ML-r²SCAN+rVV10 predicts that amorphous As53Zn47 oxide (remark: a learned potential made the glass) has a formation energy of -1.6 eV/atom.